Note: every value here is a machine-learned estimate of the named method's result; none was calculated or measured. Some random noise has been added.

Entry for a single W interstitial at the Si(001) face beneath a layer of amorphous Ba0.8La0.2O1.1 (remark: an idealized interface; a learned potential made the glass): surrogate r2SCAN bulk-to-interface segregation energy = about -1.4 eV.
The surrogate r2SCAN number for the interfacial segregation energy of a substitutional C atom located at the Si(001)/W boundary (remark: an idealized interface) is -0.6 eV.
Property: dopant segregation energy; system: an extra O atom between lattice sites sitting between the Er film and the Si(001) surface (remark: an idealized interface); surrogate r2SCAN value: about -4.02 eV.
Checked the surrogate r2SCAN interfacial dopant segregation energy for the In_Si substitutional defect at the junction of ScSn2 and Si(110) (remark: an idealized interface) and got -1.6 eV.
The value we adopt for the surrogate r2SCAN segregation energy (final minus initial energy as the dopant leaves the semiconductor interior for the best interface site) of the N_i defect where Na (bcc) meets SiGe(001) (remark: an idealized interface) is -1.52 eV.
Surrogate r2SCAN solute segregation energy (energy with the dopant at its preferred interface site less that with it in the semiconductor) for an interface between TiAl and SiGe(110) containing one As atom in place of a host Si atom (remark: an idealized interface): about -1.0 eV.
